Surrogate-model predictions

crystal	symmetry	case	method	remark	result
baddeleyite-type hafnium oxide	-	copper-beryllium pair (Cu<sub>Hf</sub>–Be<sub>i</sub>)	ML-HSE	shallow levels aren't counted	transition level above valence band (0/-1) 2.4 eV
cuprite cuprous oxide	-	aluminum-cadmium pair (Al<sub>Cu</sub>–Cd<sub>Cu</sub>)	ML-estimated HSE	shallow levels aren't counted	transition level above valence band (+2/+1) 0.77 eV
hexagonal lanthanum oxide	P-3m1	carbon-carbon pair (C<sub>O</sub>–C<sub>O</sub>)	ML-HSE	shallow levels aren't counted	transition level above valence band (+6/+4) 2.18 eV
rutile TiO2	P42/mnm	Si on O's site next to Si on Ti's site	ML-estimated HSE	shallow levels aren't counted	transition level above valence band (+2/0) 2.66 eV
romarchite (tin monoxide)	-	tungsten-tungsten pair (W<sub>Sn</sub>–W<sub>Sn</sub>)	ML-predicted HSE	shallow levels aren't counted	transition level above valence band (+2/0) 0.5 eV
baddeleyite (zirconia)	-	niobium-nitrogen pair (Nb<sub>Zr</sub>–N<sub>i</sub>)	surrogate HSE	shallow levels aren't counted	transition level above valence band (+4/+3) 1.2 eV
cubic Y2O3	Ia-3	Li on Y's site next to W on Y's site	ML-predicted HSE	shallow levels aren't counted	transition level above valence band (-1/-2) 4.97 eV
wurtzite aluminum nitride	P6<sub>3</sub>mc	silicon-tin pair (Si<sub>Al</sub>–Sn<sub>Al</sub>)	ML-HSE	shallow levels aren't counted	transition level above valence band (+2/0) 3.87 eV
fluorite calcium fluoride	-	copper-tin pair (Cu<sub>Ca</sub>–Sn<sub>Ca</sub>)	ML-estimated HSE	shallow levels aren't counted	transition level above valence band (+3/+2) 0.9 eV
ordered Hf<sub>0.5</sub>Zr<sub>0.5</sub>O<sub>2</sub>	Pc	scandium-selenium pair (Sc<sub>Hf</sub>–Se<sub>O</sub>), an ordered alloy	estimated HSE	shallow levels aren't counted	transition level above valence band (-1/-3) 5.57 eV
4H-silicon carbide	P6<sub>3</sub>mc	gold-chlorine pair (Au<sub>Si</sub>–Cl<sub>C</sub>)	ML-estimated HSE	shallow levels aren't counted	transition level above valence band (+2/+1) 0.74 eV
silicon-I	-	gold-chlorine pair (Au<sub>Si</sub>–Cl<sub>i</sub>)	surrogate HSE	shallow levels aren't counted	transition level above valence band (+1/0) 0.28 eV
alpha-quartz silica	P3<sub>2</sub>21	arsenic-sulfur pair (As<sub>O</sub>–S<sub>O</sub>)	ML-predicted HSE	shallow levels aren't counted	transition level above valence band (+2/+1) 1.51 eV
sapphire (alumina)	-	calcium-iron pair (Ca<sub>Al</sub>–Fe<sub>Al</sub>)	ML-estimated HSE	shallow levels aren't counted	transition level above valence band (-2/-3) 7.89 eV
ceria (CeO<sub>2</sub>)	Fm-3m	aluminum-titanium pair (Al<sub>Ce</sub>–Ti<sub>Ce</sub>)	surrogate HSE	shallow levels aren't counted	transition level above valence band (-1/-2) 3.32 eV
zinc-blende SiGe	F-43m	Sb on Si's site next to Se on Si's site, an ordered alloy	ML-predicted HSE	shallow levels aren't counted	transition level above valence band (+2/+1) 0.41 eV
rhombohedral perovskite lanthanum aluminate	-	niobium-carbon pair (Nb<sub>La</sub>–C<sub>i</sub>)	surrogate HSE	shallow levels aren't counted	transition level above valence band (+6/+4) 1.86 eV
diamond-cubic germanium	-	tellurium-vacancy complex (Te<sub>Ge</sub>–V<sub>Ge</sub>)	surrogate HSE	shallow levels aren't counted	transition level above valence band (-1/-2) 0.43 eV
diamond (carbon)	-	nitrogen-sodium pair (N<sub>i</sub>–Na<sub>i</sub>)	surrogate HSE	shallow levels aren't counted	transition level above valence band (+1/0) 1.75 eV
wurtzite gallium nitride	P6<sub>3</sub>mc	rhenium-chlorine pair (Re<sub>Ga</sub>–Cl<sub>i</sub>)	ML-HSE	shallow levels aren't counted	transition level above valence band (+3/+2) 0.85 eV
zinc-blende gallium phosphide	-	arsenic-lanthanum pair (As<sub>Ga</sub>–La<sub>Ga</sub>)	estimated HSE	shallow levels aren't counted	transition level above valence band (+2/+1) 0.83 eV
beta-Ga2O3	C2/m	interstitial H next to interstitial Li	estimated HSE	shallow levels aren't counted	transition level above valence band (+2/0) 4.06 eV
rutile tin dioxide	-	silver-strontium pair (Ag<sub>Sn</sub>–Sr<sub>Sn</sub>)	ML-estimated HSE	shallow levels aren't counted	transition level above valence band (+1/0) 0.51 eV
IGZO	P2/m	iron-tungsten pair (Fe<sub>Zn</sub>–W<sub>Ga</sub>), an ordered alloy	ML-estimated HSE	shallow levels aren't counted	transition level above valence band (+3/+2) 1.87 eV
antiferrodistortive strontium titanate	-	manganese-zirconium pair (Mn<sub>Ti</sub>–Zr<sub>Ti</sub>)	ML-estimated HSE	shallow levels aren't counted	transition level above valence band (0/-1) 1.62 eV
wurtzite beryllium oxide	-	silicon-fluorine pair (Si<sub>O</sub>–F<sub>i</sub>)	estimated HSE	shallow levels aren't counted	transition level above valence band (+1/0) 4.03 eV
bixbyite In2O3	Ia-3	Fe on In's site next to a vacancy of O	ML-HSE	shallow levels aren't counted	transition level above valence band (+2/+1) 1.33 eV
2H-molybdenum disulfide	-	arsenic-tin pair (As<sub>Mo</sub>–Sn<sub>Mo</sub>)	ML-HSE	shallow levels aren't counted	transition level above valence band (0/-1) 0.11 eV
h-boron nitride	P6<sub>3</sub>/mmc	niobium-silicon pair (Nb<sub>B</sub>–Si<sub>N</sub>)	ML-predicted HSE	shallow levels aren't counted	transition level above valence band (0/-1) 4.07 eV
β-Si3N4	P63/m	Sn on Si's site next to Sn on Si's site	estimated HSE	shallow levels aren't counted	transition level above valence band (0/-2) 4.11 eV
CuAu-I ordered InGaAs2	P-4m2	interstitial K next to interstitial Mn, an ordered alloy	ML-HSE	shallow levels aren't counted	transition level above valence band (+2/+1) 0.28 eV
hafnium silicate	I4<sub>1</sub>/amd	magnesium-cobalt pair (Mg<sub>Si</sub>–Co<sub>i</sub>)	ML-predicted HSE	shallow levels aren't counted	transition level above valence band (+2/+1) 0.63 eV